- I4/mmm La2O2Te(102) on Pm-3m MgAg(111): ML-r²SCAN+rVV10 (remark: this method failed a lab check) work of separation 1.03 J m⁻²
- hexagonal YSi2 (10-10) covered by monoclinic MoTe2 (001): ML-r²SCAN+rVV10 (remark: this method failed a lab check) work of separation 0.47 J m⁻²
- t-ZrO2 (001) covered by A15 Nb3Te (100): ML-r²SCAN+rVV10 (remark: this method failed a lab check) work of separation 2.20 J m⁻²
- orthorhombic CsS (010) covered by orthorhombic perovskite BaTiO3 (010): ML-r²SCAN+rVV10 (remark: this method failed a lab check) work of separation 0.75 J m⁻²
- body-centered cubic W (110) covered by TaN (10-11) [P-62m], lattice match 2: ML-r²SCAN+rVV10 (remark: this method failed a lab check) work of separation 4.21 J m⁻²
- NiIn (10-11) [P63/mmc] covered by hexagonal Cd (10-11): ML-r²SCAN+rVV10 (remark: this method failed a lab check) work of separation 2.06 J m⁻²
- trigonal Si3N4 (10-10) covered by cubic Ta3Al2C (100): ML-r²SCAN+rVV10 (remark: this method failed a lab check) work of separation 3.52 J m⁻²
- cubic ZnTe (100) covered by 3C-Ag (111): ML-r²SCAN+rVV10 (remark: this method failed a lab check) work of separation 0.94 J m⁻²
- Pm-3m ScAl3(100) on P63/mmc RhTe(10-10): ML-r²SCAN+rVV10 (remark: this method failed a lab check) work of separation 2.02 J m⁻²
- 3R-CuCrO2 (11-20) covered by rutile-type RuO2 (110): ML-r²SCAN+rVV10 (remark: this method failed a lab check) work of separation 1.65 J m⁻²
- Ibam SiS2(110) on I-42d AgGaSe2(101): ML-r²SCAN+rVV10 (remark: this method failed a lab check) work of separation 0.15 J m⁻²
- zircon-type HfSiO4 (110) covered by orthorhombic HfTe5 (010): ML-r²SCAN+rVV10 (remark: this method failed a lab check) work of separation 0.24 J m⁻²
- trigonal Pd3P2S8 (0001) covered by orthorhombic YF3 (010): ML-r²SCAN+rVV10 (remark: this method failed a lab check) work of separation 0.15 J m⁻²
- P4/mmm K2PtCl4(100) on P21/c ZrO2(110): ML-r²SCAN+rVV10 (remark: this method failed a lab check) work of separation 0.47 J m⁻²
- F-43m InP(110) on I4/mmm SrO2(001): ML-r²SCAN+rVV10 (remark: this method failed a lab check) work of separation 0.59 J m⁻²
- cubic Li2AgSb (100) covered by hexagonal CuS (0001): ML-r²SCAN+rVV10 (remark: this method failed a lab check) work of separation 1.25 J m⁻²